Estimated by a model fitted to DFT

{"formula": "Ta2Te3(20-1) [C2/m]/potassium cuprate(III) (010) [Cmcm] interface", "xc": "ML-predicted r2SCAN+rVV10", "remark": "this method failed a lab check: work of separation", "work of separation [J/m^2]": 0.23}